Machine-learning estimates, not calculations

Al2O3, Se_O + V_O complex carrying total charge 0, θ-phase; surrogate r2SCAN; hopping barrier for long-range diffusion 4.26 eV
ZnTe in F-43m, migration of interstitial La, zinc-blende, charge +3; ML-estimated HSE06; diffusion barrier 1.31 eV
CaF2, vacancy-mediated Te_F (V_F partner) carrying total charge 0, fluorite-type; surrogate r2SCAN; migration barrier 2.17 eV
LiTaO3, diffusing Pt interstitials [+2], rhombohedral; ML-estimated r2SCAN; migration barrier 2.07 eV
crystalline InGaZnO4, with Ga and Zn ordered in rows, Bi_i, q = +3; surrogate HSE06; rate-limiting migration barrier 1.57 eV
SiGe in F-43m, B(i) [+3], ordered zinc-blende; ML-predicted r2SCAN; migration barrier 0.61 eV
TaN, Ga on N moving with a neighbouring V_N, WC-type; estimated r2SCAN; diffusion barrier 5.1 eV
WS2 in P63/mmc, migration of interstitial chromium, bulk 2H, charge +2; estimated r2SCAN; long-range migration barrier 1.03 eV
zinc-blende GaAs, Ga-site Ta with an adjacent Ga vacancy [-1]; surrogate r2SCAN; hopping barrier for long-range diffusion 2.03 eV
SiC in F-43m, Sn migration by the vacancy mechanism, 3C, on Si's site, paired with a vacancy of Si, charge +4; estimated r2SCAN; migration barrier 6.2 eV
polar orthorhombic HfO2, Pd_i [+3]; ML-predicted HSE06; rate-limiting migration barrier 2.8 eV
ZrSiO4, In atom at an interstitial site carrying total charge +1, zircon-type; ML-r2SCAN; activation energy for migration 0.19 eV
GeO2, O-site I with an adjacent O vacancy in charge state +3, rutile; ML-r2SCAN; migration energy 2.82 eV
NiSi in Pnma, Ge_Si–V_Si pair, orthorhombic; estimated r2SCAN; diffusion barrier 1.59 eV
GaSb in F-43m, C migration by the vacancy mechanism, zinc-blende, on Ga's site, paired with a vacancy of Ga, charge 0; ML-estimated r2SCAN; hopping barrier for long-range diffusion 2.21 eV
ZnS in F-43m, Al migration by the interstitial mechanism, zinc-blende, charge +1; ML-estimated HSE06; activation energy for migration 1.01 eV
Si in Fd-3m, +2 state of Pd_Si bound to a nearest-neighbour Si vacancy, diamond-cubic; surrogate HSE06; kinetic barrier to long-range diffusion 1.48 eV
ZnSe in F-43m, +3 state of Cr atom at an interstitial site, zinc-blende; estimated HSE06; migration energy 1.08 eV
zinc-blende BAs, Mn interstitial in charge state +2; ML-r2SCAN; migration barrier 1.87 eV
La2O3 in P-3m1, migration of interstitial bismuth, hexagonal, charge +5; surrogate HSE06; activation energy for migration 1.71 eV
bulk 2H-MoS2, Ru_int(0); ML-estimated r2SCAN; activation energy for migration 1.32 eV
LaAlO3 in R-3c, +2 state of Pt(i), rhombohedral; ML-predicted r2SCAN; long-range migration barrier 2.19 eV